Machine-learning estimates, not calculations

Task: estimate the ML-HSE06 hybrid DFT result for a complex of a sulfur atom occupying a silicon lattice site and a bismuth atom occupying a carbon lattice site in β-silicon carbide.
Answer: E_b (neutral pair from neutral constituents, positive if bound) 1.59 eV

Task: estimate the ML-HSE06 hybrid DFT result for a complex of a cobalt interstitial and a lutetium atom occupying a hafnium lattice site in polar orthorhombic hafnium oxide [No. 29].
Answer: E_b ((Lu_Hf-Co_i)²⁻ from Lu_Hf⁻ + Co_i⁻, positive if bound) 0.11 eV